Surrogate-model predictions

Within surrogate HSE06, the first-neighbour pair formed by an extra Fe atom between lattice sites and the Mg_Al substitutional defect in rhombohedral perovskite LaAlO3 (remark: shallow levels aren't counted) is found to have a ε(+3/+2) above the valence band maximum of 0.65 eV.